Approximate values: calculated results with some random noise added.

For Sb for Si in plane 2 (site 4, with 1 Ti and 4 Si as neighbours) at a contact of amorphous Ti0.50Si0.50 on Si, sample 15, approximate r2SCAN (Ansatz, on VASP's structure) gives the energy change on segregation from the bulk as about -0.46 eV.
Using approximate r2SCAN (VASP, relaxed, k points: 4), we find that the energy change on segregation from the bulk for Ga substituting for Si in plane 3 (site 1, 4 Si neighbors) at the a-Ti0.50Si0.50/Si interface, sample 1 is -1.1 eV.
Property: energy change on segregation from the bulk; system: sample 3 of silicon contacted by amorphous Hf0.50Si0.50 with the Si atom at site 2 of plane 1 (adjacent to 3 Hf and 3 Si) replaced by B; approximate HSE06 (Ansatz, unrelaxed, spin orbit: False) value: -1.97 eV.
Method: approximate r2SCAN (VASP, unrelaxed, k points: 4, spin orbit: False); property: energy change on segregation from the bulk; structure: Sb for Si in plane 1 (site 2, with 2 Mo and 3 Si as neighbours) at a contact of amorphous Mo0.33Si0.67 on Si, sample 1; value: -0.74 eV.
What does approximate HSE06 (VASP, unrelaxed, k points: 2, spin orbit: False) give for the energy change on segregation from the bulk of antimony replacing silicon at site 4, surrounded by 5 Ti, 1 Ge and 1 Si, in an amorphous Ti0.50(Si,Ge)0.50 film contacting Si0.5Ge0.5 (sample 3)? about -1.32 eV.
Approximate HSE06 + SOC | the in-film Ga-on-Si substitution with 6 Ti and 4 Si neighbours at the a-Ti0.50Si0.50-on-Si contact (site 20, wide sample 3) | energy change on segregation from the bulk | about -1.0 eV
In the case of the phosphorus interstitial at site 3 (4 Ti and 4 Si neighbours) in an amorphous Ti0.50Si0.50 contact layer on silicon (sample 17), the energy change on segregation from the bulk from approximate r2SCAN (Ansatz, on VASP's structure) is -0.7 eV.
What does approximate r2SCAN (Ansatz, on VASP's structure, k points: 4) give for the energy change on segregation from the bulk of B substituting for Si in plane 5 (site 2, 4 Si neighbors) at the a-Ti0.50Si0.50/Si interface, sample 10? -0.26 eV.
Our approximate r2SCAN (VASP, relaxed) estimate of the energy change on segregation from the bulk for sample 3 of silicon contacted by amorphous Ti0.50Si0.50 with the Si atom at site 4 of plane 1 (adjacent to 4 Ti and 4 Si) replaced by In is about -1.54 eV.
